Estimated by a model fitted to DFT

[surrogate r²SCAN+rVV10] P4132 Nb3Al2C(100) on Cmcm HfSi2(001): interface separation energy = 3.25 J/m²
[surrogate r²SCAN+rVV10] CoAl(110) on YB2(10−11) (aluminium diboride structure) (remark: this method has passed no lab check, and failed one on pairs that react): work of interfacial separation per unit area = 3.03 J/m²
[surrogate r²SCAN+rVV10] cubic PrMg₂ (110)/orthorhombic ScGe (001): interface separation energy = 1.95 J/m²
[surrogate r²SCAN+rVV10] tetragonal MnPd (001)/cubic CaSe (100) (remark: this method failed a lab check: work of separation): interface separation energy = 1.25 J/m²